To the reader: each result here is what a machine-learned model estimates the named functional would give, not a calculation or measurement. Some random noise has been added.

[ML-predicted r2SCAN] The work of adhesion (energy per area to part the interface into relaxed surfaces, leaving the impurity where the energy is lower) for the Bi(0001)/V-ended V2AlC(0001) (211 MAX structure) boundary decorated with 1.2e15 atoms/cm² of Cr (remark: not checked against measurements) is 2.3 J/m².
Within the ML-predicted r2SCAN approximation, the relaxed work of separation for a layer of Ta(110) on a substrate of spinel-type MgAl2O4(001) with 4.6e14 atoms/cm² of N sandwiched between them (remark: not checked against measurements) takes the value 0.34 J/m2.
Note that the ML-predicted r2SCAN+rVV10 work of separation for an overlayer of Cu(111) on Co2Si-type Ni2Si(210) with Cr at 0.36 monolayer coverage at the buried interface (remark: this method has passed no lab check, and failed one on pairs that react) is about 3.14 J/m².
Result for a layer of Ir(111) on a substrate of ZrO2(101) (tetragonal zirconia structure) with S at a coverage of 0.43 ML sandwiched between them (remark: not checked against measurements), ML-predicted r2SCAN level, work of separation after relaxation: about 0.02 J/m2.
